However they are worded, all statements below give machine-learned estimates of the named method's results, not calculations or measurements. Some random noise has been added.

For Hf at an interstitial site next to interstitial Nb in diamond, estimated HSE06 gives the neutral-state binding energy as 4.90 eV.
Estimated HSE06 puts the pair binding energy for Sb substituting for O and an interstitial H atom side by side in CeO2 (remark: all defects neutral) at 1.9 eV.
The estimated HSE06 result for the defect-pair binding energy of Cr at an interstitial site next to the Co_i defect in rock-salt MgO (remark: all defects neutral) is 3.77 eV.
This section concerns crystalline InGaZnO4, with Ga and Zn ordered in rows containing S substituting for O and a vacant Ga site as nearest neighbours, whose neutral binding energy (referenced to the two isolated neutral defects, positive if pairing is favoured) in estimated HSE06 is 2.2 eV.
The defect-pair binding energy obtained with estimated HSE06 for a complex of a single Zn vacancy and one W atom in an interstitial position at nearest-neighbour separation in crystalline InGaZnO4, with Ga and Zn ordered in rows (remark: all defects neutral) is 8.0 eV.
Evaluating the pair binding energy (neutral charge states, negative if unbound) for one Fe atom in an interstitial position paired with the Se-on-O substitution at nearest-neighbour distance in fluorite CeO2 with estimated HSE06 gives -0.05 eV.
Using estimated HSE06, we find that the neutral-pair binding energy (positive when the pair is more stable than its separate neutral parts) for a pair of adjacent defects in 3C-SiC comprising a single Bi atom replacing C and O on the C sublattice is about 0.2 eV.
The table lists the estimated HSE06 pairwise binding energy for the first-neighbour pair formed by vanadium substituting for In and B at an interstitial site in zinc-blende InP (remark: all defects neutral) as 1.8 eV.
